{"compound": "Pm-3m MgPd(100) on top of F-43m GaN(110)", "method": "ML-r²SCAN+rVV10 with HSE06 band edges", "remark": "this method failed a lab check", "Φ_Bn [eV]": 1.1}